Machine-learning estimates, not calculations

P63/mmc C(0001) on P-3m1 SrMg2Bi2(0001) / ML-predicted r2SCAN+rVV10 (remark: this method failed a lab check: work of separation) / work of separation 0.26 J/m²
CdP2(100)/Cu2ZnGeS4(110) interface / ML-predicted r2SCAN+rVV10 / work of separation 0.72 J/m²
Im-3m W(111) on F-43m ZnTe(111)A / ML-predicted r2SCAN+rVV10 (remark: this method failed a lab check: work of separation) / work of separation 2.17 J/m²
YCu5(10-10)/Pb(111) interface / ML-predicted r2SCAN+rVV10 / work of separation 1.82 J/m²
HfO2(010) (Pbca)/Gd3NbO7(010) interface / ML-predicted r2SCAN+rVV10 / work of separation 2.09 J/m²
Na2Se(110)/YNbO4(010) interface / ML-predicted r2SCAN+rVV10 / work of separation 0.44 J/m²
SrTl(110)/cubic CdS(110) interface / ML-predicted r2SCAN+rVV10 (remark: this method failed a lab check: work of separation) / work of separation 1.41 J/m²
As(0001)/AgInO2(01-12) interface / ML-predicted r2SCAN+rVV10 (remark: this method failed a lab check: work of separation) / work of separation 0.65 J/m²